Estimated by a model fitted to DFT

{"formula": "cubic diamond (C)", "case": "Nb substituting for C beside substitutional Be on the C sublattice", "xc": "estimated HSE06", "remark": "shallow levels aren't counted", "transition level for 0/-1 relative to the VBM [eV]": 2.35}
{"formula": "cuprite Cu2O", "case": "substitutional Be on the Cu sublattice next to Mg on the Cu site", "xc": "ML-estimated HSE06", "binding energy with the Fermi level at mid-gap [eV]": -0.36}
{"formula": "MgO", "sg": "Fm-3m", "case": "substitutional Cd on the Mg sublattice paired with a Cr atom at an interstitial site", "xc": "ML-estimated HSE06", "complex binding energy with E_F at mid-gap [eV]": 0.25}
{"formula": "monoclinic ZrO2", "sg": "P21/c", "case": "V_Zr-Co_i pair", "xc": "ML-predicted HSE06", "charge-neutral pair binding energy [eV]": 6.15}
{"formula": "monoclinic Ga2O3", "case": "Ga_i interstitial beside interstitial C", "xc": "ML-predicted HSE06", "fixed-charge binding energy for C_i(+1) + Ga_i(+3) → C_i–Ga_i(+4) [eV]": -0.85}
{"formula": "monoclinic HfO2", "case": "complex of interstitial C and a single F interstitial at nearest-neighbour separation", "xc": "ML-predicted HSE06", "complex binding energy for total charge 0 [eV]": 0.97}
{"formula": "4H-SiC", "case": "Cl_C-Ga_C pair", "xc": "ML-HSE06", "charge-conserving binding energy for Cl_C(0) + Ga_C(-1) → Cl_C–Ga_C(-1) [eV]": 0.43}
{"formula": "anatase (TiO2)", "case": "single Ni interstitial and the Ba_Ti substitutional defect on neighbouring sites", "xc": "surrogate HSE06", "energy released by the reaction Ba_Ti(-2) + Ni_i(+1) → Ba_Ti–Ni_i(-1) [eV]": 0.34}
{"formula": "AlN", "sg": "P63mc", "case": "interstitial P atoms in the +3 charge state, wurtzite", "xc": "surrogate HSE06", "migration energy [eV]": 1.84}
{"formula": "germanium", "case": "Al on Ge's site next to Cl on Ge's site", "xc": "surrogate HSE06", "E_B (neutral) [eV]": 1.8}
{"formula": "β-Si3N4", "case": "substitutional P on the N sublattice paired with a C atom at an interstitial site", "xc": "estimated HSE06", "remark": "shallow levels aren't counted", "+3/+2 level, VBM-referenced [eV]": 0.08}
{"formula": "La2O3", "sg": "P-3m1", "case": "I migration by the interstitial mechanism, hexagonal, charge +1", "xc": "estimated r2SCAN", "rate-limiting migration barrier [eV]": 0.93}
{"formula": "zinc-blende BAs", "case": "nearest-neighbour configuration of the Ga-on-As substitution and Hf occupying one B site", "xc": "ML-HSE06", "remark": "shallow levels aren't counted", "0/-1 ionization level above the VBM [eV]": 0.67}
{"formula": "diamond cubic Si", "case": "Li at an interstitial site in the first coordination shell of the B-on-Si substitution", "xc": "surrogate HSE06", "binding energy, neutral complex from neutral partners [eV]": 1.48}
{"formula": "zinc-blende GaP", "case": "Be_i interstitial beside a manganese atom occupying a gallium site", "xc": "surrogate HSE06", "equilibrium binding energy at the conduction band's bottom [eV]": 0.59}
{"formula": "wurtzite BeO", "sg": "P63mc", "case": "one H atom in an interstitial position immediately neighbouring Fe on the Be sublattice", "xc": "estimated HSE06", "remark": "shallow levels aren't counted", "transition level below conduction band (-1/-2) [eV]": 0.88}
{"formula": "bixbyite In2O3", "case": "single Mo atom replacing In and C on the In sublattice on neighbouring sites", "xc": "ML-HSE06", "remark": "shallow levels aren't counted", "location of ε(+3/+2) above the valence band edge [eV]": 2.09}
{"formula": "orthorhombic Si2N2O", "case": "Al-on-Si substitution and Mo substituting for Si on neighbouring sites", "xc": "ML-estimated HSE06", "charge-conserving binding energy for Al_Si(-1) + Mo_Si(+1) → Al_Si–Mo_Si(0) [eV]": 0.87}
{"formula": "zinc-blende GaAs", "case": "B_Ga-Zr_Ga complex", "xc": "ML-HSE06", "binding energy (positive if they attract) (Fermi level at the valence band's top) [eV]": 0.03}
{"formula": "α-Al2O3", "case": "substitutional carbon on the oxygen sublattice paired with a P_Al substitution", "xc": "ML-predicted HSE06", "remark": "shallow levels aren't counted", "ε(+2/+1) above the valence band maximum [eV]": 2.3}
{"formula": "HfZrO4", "sg": "Pc", "case": "Ga on Hf's site next to interstitial H, an ordered alloy", "xc": "surrogate HSE06", "neutral binding energy [eV]": 5.02}
{"formula": "MoS2", "case": "Cl_i in charge state +1, bulk 2H", "xc": "surrogate r2SCAN", "migration barrier [eV]": 0.69}
{"formula": "α-quartz SiO2", "case": "nearest-neighbour pair of the F-on-O substitution and the O_i defect", "xc": "ML-predicted HSE06", "association energy for F_O(+1) + O_i(0) → F_O–O_i(+1) [eV]": 0.71}
{"formula": "SiGe", "sg": "F-43m", "case": "interstitial tantalum diffusion, ordered zinc-blende, charge +2", "xc": "ML-estimated r2SCAN", "diffusion barrier [eV]": 2.21}